Surrogate-model predictions

A nearest-neighbor pair of Zr substituting for Si and Be at a Si site in alpha-quartz SiO2 was studied in ML-predicted HSE06 (remark: shallow levels aren't counted), where its -1/-2 charge-state transition energy above the VBM equals 3.33 eV.
Within surrogate HSE06, S on Si's site next to interstitial F in diamond cubic Si (space group Fd-3m) is found to have a charge-neutral pair binding energy of 1.86 eV.